Machine-learning estimates for possibly hypothetical materials

With ML-r²SCAN, we obtain for NaYb(AlH4)4 (space group P4/mbm) a second-order elastic constant C44 of 12.6 GPa.
Calculations on KIn(SeO3)2 (space group Pnma) with ML-r²SCAN shifted to the HSE06 gap yield a νd of 37.7.
Calculations on Zn3PI3 (space group Pm) with ML-r²SCAN+rVV10 shifted to the HSE06 gap yield an E_onset (direct absorption, α = 10/μm) of 3.94 eV.
With ML-HSE06, we obtain for AlCuBi4Te6P2S6 (space group P-1) a birefringence of 0.526.
With ML-r²SCAN+rVV10, we obtain for ThSe2I2 (space group C2/m) (at 300 kelvin) a 90% quantile of the κL-weighted phonon frequency distribution of 59.2 cm-1.
With ML-r²SCAN, we obtain for BaSr3Cu2Ge4S2F14 (space group P-1) a vibrational energy at 0 K of 40.2 meV per atom.
Calculations on Se12H11NaIN3O (space group P-1) with ML-r²SCAN+rVV10 yield a cell volume per atom of 18.3 Å^3/atom.
Calculations on Ac3TiZn27Pd9 (space group P4/mmm) with ML-r²SCAN yield a ρλ product along the best axis of 14.5 ×10⁻¹⁶ Ω m².
Calculations on MgGa4O7 (space group C2/c) with ML-r²SCAN yield an electronic zero-frequency reflectivity R(0) of 0.080.
With ML-r²SCAN, we obtain for Ca2Ag5Al12 (space group R-3m) a color coordinate L* of 87.7.
With ML-r²SCAN, we obtain for CaCuO2 (space group P4/mmm) (at 300 K) a κL of 10.6 W m⁻¹ K⁻¹.
With ML-r²SCAN+rVV10, we obtain for Cr(110) on PbO(001) (litharge structure) (remark: this method failed a lab check) a work of adhesion Wad (at most 2γ_metal) of 0.93 J/m^2.
Calculations on Li2Zn4MoWO12 (space group P21/c) with ML-r²SCAN yield an energy offset of the next same-spin conduction band of 0.01 eV.
With ML-r²SCAN, we obtain for the neutral magnesium vacancy in Cu2YMgO4 (space group P-3m1) (under magnesium-rich conditions) a change in total magnetic moment of 2.03 μB.
With ML-r²SCAN, we obtain for Ba4Sr2IrF16 (space group R3) a spin-orbit-corrected cohesive energy E_coh of 5.09 eV/atom.
Calculations on amorphous Sn82Ga18 oxide with ML-r²SCAN with HSE06's shift (remark: a learned potential made the glass; this method failed a lab check) yield a n at 633 nm of 2.061.